Machine-learning estimates, not calculations

A pair made of a tantalum substitutional on hafnium and a barium substitutional on hafnium in hafnon (hafnium orthosilicate) was studied in ML-hybrid DFT (HSE06), where its E_bind (Ba_Hf (q = +1) + Ta_Hf (q = +1) -> (Ba_Hf–Ta_Hf) (q = +2), isolated defects minus complex) equals -0.03 eV.

Within estimated hybrid DFT (HSE06), Ag on C's site next to Mg on Si's site in 4H-SiC (P63mc) is found to have an E_bind (Ag_C (q = 0) + Mg_Si (q = -1) -> (Ag_C–Mg_Si) (q = -1), isolated defects minus complex) of 2.25 eV.

Within surrogate hybrid DFT (HSE06), a pair made of a fluorine interstitial and a barium substitutional on indium in ZB indium(III) phosphide is found to have an E_bind (Ba_In (q = 0) + F_i (q = -1) -> (Ba_In–F_i) (q = -1), isolated defects minus complex) of 0.7 eV.

Within surrogate hybrid DFT (HSE06), a pair made of oxygen on the zinc site and an arsenic substitutional on zinc in wurtzite zinc(II) oxide (P6_3mc, no. 186) is found to have an E_bind (As_Zn (q = +2) + O_Zn (q = +1) -> (As_Zn–O_Zn) (q = +3), isolated defects minus complex) of 1.12 eV.

A pair made of a lithium interstitial and a niobium substitutional on boron in cubic boron monoarsenide was studied in ML-predicted hybrid DFT (HSE06), where its E_bind (Fermi energy at the valence band edge, isolated defects minus complex) equals -0.59 eV.

Within surrogate hybrid DFT (HSE06), a pair made of a strontium vacancy and a carbon substitutional on oxygen in tetragonal strontium titanium oxide (I4/mcm, no. 140) is found to have an E_bind (neutral defects, isolated defects minus complex) of 4.88 eV.

A pair made of a selenium substitutional on nitrogen and an oxygen substitutional on nitrogen in wurtzite gallium(III) nitride was studied in surrogate hybrid DFT (HSE06), where its E_bind (Fermi energy at the conduction band edge, isolated defects minus complex) equals -0.29 eV.

Within estimated hybrid DFT (HSE06), a pair made of a tin substitutional on aluminum and a chlorine substitutional on oxygen in α-aluminium oxide (R-3c, no. 167) is found to have an E_bind (Fermi energy at the conduction band edge, isolated defects minus complex) of 1.06 eV.

Within surrogate hybrid DFT (HSE06), Sn on Y's site next to interstitial K in cubic Y2O3 (Ia-3) is found to have an E_bind (Sn_Y (q = -2) + K_i (q = +1) -> (Sn_Y–K_i) (q = -1), isolated defects minus complex) of 1.02 eV.

A pair made of a cobalt substitutional on germanium and an aluminum substitutional on germanium in zinc-blende SiGe (F-43m, no. 216) (alloy with ordered site occupancy) was studied in ML-hybrid DFT (HSE06), where its E_bind (Al_Ge (q = -1) + Co_Ge (q = -1) -> (Al_Ge–Co_Ge) (q = -2), isolated defects minus complex) equals -0.23 eV.

Within ML-predicted hybrid DFT (HSE06), a pair made of a magnesium substitutional on silicon and a carbon substitutional on silicon in beta-trisilicon tetranitride is found to have an E_bind (C_Si (q = 0) + Mg_Si (q = -2) -> (C_Si–Mg_Si) (q = -2), isolated defects minus complex) of 0.62 eV.

Within ML-hybrid DFT (HSE06), Be on Hf's site next to a vacancy of O in monoclinic HfO2 (P21/c) is found to have an E_bind (Fermi energy at mid-gap, isolated defects minus complex) of 2.28 eV.

A pair made of a lithium interstitial and a carbon substitutional on magnesium in magnesia (Fm-3m, no. 225) was studied in estimated hybrid DFT (HSE06), where its E_bind (C_Mg (q = -1) + Li_i (q = +1) -> (C_Mg–Li_i) (q = 0), isolated defects minus complex) equals 1.47 eV.

Within ML-predicted hybrid DFT (HSE06), a pair made of a potassium substitutional on silicon and an aluminum substitutional on silicon in alpha-quartz silicon dioxide is found to have an E_bind (Al_Si (q = -1) + K_Si (q = -2) -> (Al_Si–K_Si) (q = -3), isolated defects minus complex) of -0.78 eV.

Within surrogate hybrid DFT (HSE06), a pair made of a silicon substitutional on gallium and a scandium substitutional on gallium in CuAu-type InGaAs2 (alloy with ordered site occupancy) is found to have an E_bind (Sc_Ga (q = 0) + Si_Ga (q = +1) -> (Sc_Ga–Si_Ga) (q = +1), isolated defects minus complex) of 0.01 eV.

Within surrogate hybrid DFT (HSE06), C on La's site next to interstitial Cu in hexagonal La2O3 (P-3m1) is found to have an E_bind (C_La (q = +1) + Cu_i (q = +2) -> (C_La–Cu_i) (q = +3), isolated defects minus complex) of 0.94 eV.